Surrogate-model predictions

Au(111) on top of Al2SiO5(001) (andalusite type) / surrogate r2SCAN+rVV10 (remark: this method failed a lab check: a work of adhesion's change between two substrates) / work of separation 0.65 J/m^2
fcc Ni(110)/zircon-type YVO4(110) interface / surrogate r2SCAN+rVV10 (remark: this method failed a lab check: work of separation) / work of separation 1.39 J/m^2
B2 HoMg(110)/cubic Dy2O3(110) interface / surrogate r2SCAN+rVV10 (remark: this method failed a lab check: work of separation) / work of separation 1.97 J/m^2
orthorhombic Y3TaO7(110)/trigonal Hf2N2S(0001) interface / surrogate r2SCAN+rVV10 / work of separation 2.53 J/m^2
Pnma SrSnO3(010) on Pm-3m Mg3NF3(100) / surrogate r2SCAN+rVV10 / work of separation 3.23 J/m^2
orthorhombic SrRuO3(100)/cubic LaCd(110) interface / surrogate r2SCAN+rVV10 / work of separation 3.71 J/m^2
P-4m2 InGaAs2(001) [zincblende (100)] on P4/nmm LaCuOS(102) / surrogate r2SCAN+rVV10 / work of separation 0.83 J/m^2
I4/mcm Mo5Si3(110) on Pm-3m TmAu(110) / surrogate r2SCAN+rVV10 / work of separation 3.01 J/m^2
I41/amd TaBO4(110) on P212121 ZnO2H2(001) / surrogate r2SCAN+rVV10 / work of separation 1.2 J/m^2
orthorhombic CaBr2(110)/cubic CeO2(110) interface / surrogate r2SCAN+rVV10 / work of separation 0.33 J/m^2
tetragonal Sn(110)/hcp Tl(0001) interface / surrogate r2SCAN+rVV10 / work of separation 1.03 J/m^2
CuPd(110) on Mo-ended Mo3Si(110) (A15 structure) / surrogate r2SCAN+rVV10 (remark: this method has passed no lab check, and failed one on pairs that react) / work of separation 4.14 J/m^2
Re(0001) on top of LiYF4(112) (scheelite type) / surrogate r2SCAN+rVV10 (remark: this method failed a lab check: a work of adhesion's change between two substrates) / work of separation 0.6 J/m^2
trigonal MgO2H2(0001)/rhombohedral KErS2(0001) interface / surrogate r2SCAN+rVV10 / work of separation 0.3 J/m^2
R-3m RbLaO2(0001) on F-43m BN(110) / surrogate r2SCAN+rVV10 / work of separation 0.46 J/m^2
cubic ZnAl2O4(110)/cubic GeTe(110) interface / surrogate r2SCAN+rVV10 / work of separation 0.97 J/m^2
P2/c GdTaO4(001) on Pnma LaRhO3(100) / surrogate r2SCAN+rVV10 / work of separation 1.96 J/m^2
tetragonal TiSb2(101)/tetragonal Sn(100) interface / surrogate r2SCAN+rVV10 / work of separation 1.05 J/m^2
Pm-3m HoHg(110) on Fm-3m PbSe(110) / surrogate r2SCAN+rVV10 (remark: this method failed a lab check: work of separation) / work of separation 1.6 J/m^2
hexagonal WN(10-10)/α-Pt2Si(100) interface / surrogate r2SCAN+rVV10 / work of separation 1.07 J/m^2
P6/mmm YSi2(11-20) on Cmcm Pd3Te2(110) / surrogate r2SCAN+rVV10 / work of separation 2.06 J/m^2
Pnma Ir2Si(001) on I4/mmm Pt2Si(101) / surrogate r2SCAN+rVV10 / work of separation 3.01 J/m^2
tetragonal MnGa(001)/hexagonal NiAs(10-10) interface / surrogate r2SCAN+rVV10 / work of separation 2.78 J/m^2
cubic Mo3Si(100)/hexagonal Tm(10-10) interface / surrogate r2SCAN+rVV10 / work of separation 3.47 J/m^2